CuAu(101) on B-ended ScB2(11−21) (aluminium diboride structure) / ML-r²SCAN+rVV10 (remark: this method failed a lab check) / work of separation: 3.03 J/m²
Mo(110)/PbWO₄(101) interface / ML-r²SCAN+rVV10 (remark: this method failed a lab check) / work of separation: 1.06 J/m²
Ca(111)/NaCl(001) interface / ML-r²SCAN+rVV10 (remark: this method failed a lab check) / work of separation: 0.25 J/m²
Fe(110) on W2C(101) (ζ-Fe2N structure) / ML-r²SCAN+rVV10 (remark: this method failed a lab check) / work of separation: 4.41 J/m²
In(101)/B-terminated HfB₂(0001) interface / ML-r²SCAN+rVV10 (remark: this method failed a lab check) / work of separation: 2.44 J/m²
Rh(001)/ZnO(112̄0) interface / ML-r²SCAN+rVV10 (remark: this method failed a lab check) / work of separation: 1.94 J/m²
Zn(0001)/tetragonal zirconia-type HfO₂(001) interface / ML-r²SCAN+rVV10 (remark: this method failed a lab check) / work of separation: 0.48 J/m²
Os(0001)/Mg-terminated MgB₂(0001) interface / ML-r²SCAN+rVV10 (remark: this method failed a lab check) / work of separation: 3.80 J/m²
W(110)/TiB(210) interface / ML-r²SCAN+rVV10 (remark: this method failed a lab check) / work of separation: 5.08 J/m²
W(110)/YVO₄(100) interface / ML-r²SCAN+rVV10 (remark: this method failed a lab check) / work of separation: 1.44 J/m²
Cd(0001) on Al-ended Ti2AlC(0001) (211 MAX structure) / ML-r²SCAN+rVV10 (remark: this method failed a lab check) / work of separation: 1.37 J/m²
K(110)/ZrSiO₄(100) interface / ML-r²SCAN+rVV10 (remark: this method failed a lab check) / work of separation: 0.58 J/m²
Mg(0001)/Mo₂N(101) interface / ML-r²SCAN+rVV10 (remark: this method failed a lab check) / work of separation: 2.41 J/m²
Ni(001)/KCl(110) interface / ML-r²SCAN+rVV10 (remark: this method failed a lab check) / work of separation: 0.63 J/m²
Pb(001)/Ta₂Si(101) interface / ML-r²SCAN+rVV10 (remark: this method failed a lab check) / work of separation: 1.95 J/m²
Ba(110)/Zr-terminated SrZrO₃(101) interface / ML-r²SCAN+rVV10 (remark: this method failed a lab check) / work of separation: 1.29 J/m²
Ca(111) on LaAlO3(10−14) (rhombohedral perovskite structure) / ML-r²SCAN+rVV10 (remark: this method failed a lab check) / work of separation: 1.27 J/m²
Pb(001)/LiYF₄(112) interface / ML-r²SCAN+rVV10 (remark: this method failed a lab check) / work of separation: 0.24 J/m²
CuZn(110)/BaO(001) interface / ML-r²SCAN+rVV10 (remark: this method failed a lab check) / work of separation: 0.79 J/m²
In(101)/ZrSi(210) interface / ML-r²SCAN+rVV10 (remark: this method failed a lab check) / work of separation: 1.63 J/m²
Tl(0001)/MgF₂(100) interface / ML-r²SCAN+rVV10 (remark: this method failed a lab check) / work of separation: 0.22 J/m²
Tl(0001)/Sr-terminated SrHfO₃(101) interface / ML-r²SCAN+rVV10 (remark: this method failed a lab check) / work of separation: 0.60 J/m²
Cd(0001)/Al-terminated Ti₃AlC₂(0001) interface / ML-r²SCAN+rVV10 (remark: this method failed a lab check) / work of separation: 1.42 J/m²
Bi(0001)/SrMoO₄(001) interface / ML-r²SCAN+rVV10 (remark: this method failed a lab check) / work of separation: 0.30 J/m²